Surrogate-model predictions

According to estimated DFT-HSE06, the P_{Si}-C_{Ge} complex in zinc blende Si₀.₅Ge₀.₅ (ordered alloy) has an Eb for C_{Ge}⁰ + P_{Si}¹⁺ + e⁻ -> (C_{Ge}-P_{Si})⁰ (> 0 is attractive) of 0.05 eV. According to ML-estimated DFT-HSE06, the V_{O}-Lu_{Hf} complex in polar orthorhombic HfO₂ [Pca2₁] has an Eb for Lu_{Hf}¹⁻ + V_{O}⁰ -> (Lu_{Hf}-V_{O})¹⁻ (> 0 is attractive) of 0.03 eV. At the ML-DFT-HSE06 level, C on O's site next to Ca on In's site in bixbyite In2O3 [Ia-3] shows an Eb for C_{O}⁶⁺ + Ca_{In}¹⁻ -> (C_{O}-Ca_{In})⁵⁺ (> 0 is attractive) of 3.18 eV. According to surrogate DFT-HSE06, the Cl_{C}-Ba_{C} complex in β-SiC has an Eb for Ba_{C}¹⁻ + Cl_{C}¹⁺ -> (Ba_{C}-Cl_{C})⁰ (> 0 is attractive) of 1.25 eV. According to ML-estimated DFT-HSE06, the P_{S}-B_{Mo} complex in 2H-MoS₂ has an Eb for neutral pair from neutral constituents (> 0 is attractive) of 1.21 eV. According to estimated DFT-HSE06, the Ta_{Ge}-P_{Ge} complex in alpha-quartz GeO₂ has an Eb for P_{Ge}¹⁺ + Ta_{Ge}⁰ + e⁻ -> (P_{Ge}-Ta_{Ge})⁰ (> 0 is attractive) of 1.45 eV. According to estimated DFT-HSE06, the Naᵢ-Al_{C} complex in diamond (C) has an Eb for Al_{C}⁰ + Naᵢ¹⁺ -> (Al_{C}-Naᵢ)¹⁺ (> 0 is attractive) of 0.82 eV. At the ML-predicted DFT-HSE06 level, Ta on Hf's site next to interstitial Mn in HfZrO4 [Pc] (an ordered alloy) shows an Eb for Fermi level in the middle of the gap (> 0 is attractive) of 0.21 eV. According to ML-predicted DFT-HSE06, the Ti_{In}-Re_{In} complex in cubic InP [F-43m] has an Eb for Fermi level at the conduction band minimum (> 0 is attractive) of 0.13 eV. At the ML-estimated DFT-HSE06 level, the Zr_{Si}-C_{Si} complex in beta-Si₃N₄ shows an Eb for neutral pair from neutral constituents (> 0 is attractive) of 0.73 eV. According to ML-estimated DFT-HSE06, the Siᵢ-Feᵢ complex in c-Si has an Eb for Fermi level at the conduction band minimum (> 0 is attractive) of 1.55 eV. According to surrogate DFT-HSE06, the Li_{Sn}-B_{Sn} complex in rutile SnO₂ [P4₂/mnm] has an Eb for B_{Sn}⁰ + Li_{Sn}¹⁺ -> (B_{Sn}-Li_{Sn})¹⁺ (> 0 is attractive) of 1.82 eV. According to surrogate DFT-HSE06, the Niᵢ-S_{O} complex in monoclinic ZrO₂ has an Eb for neutral pair from neutral constituents (> 0 is attractive) of 0.56 eV. According to estimated DFT-HSE06, the Nb_{Al}-Ca_{La} complex in rhombohedral LaAlO₃ has an Eb for Ca_{La}¹⁻ + Nb_{Al}¹⁺ -> (Ca_{La}-Nb_{Al})⁰ (> 0 is attractive) of 0.29 eV. At the estimated DFT-HSE06 level, the Liᵢ-Ti_{Ga} complex in wurtzite GaN [P6₃mc] shows an Eb for neutral pair from neutral constituents (> 0 is attractive) of 0.16 eV. According to estimated DFT-HSE06, the Fᵢ-C_{O} complex in θ-Al₂O₃ has an Eb for C_{O}⁴⁺ + Fᵢ¹⁺ -> (C_{O}-Fᵢ)⁵⁺ (> 0 is attractive) of 3.09 eV.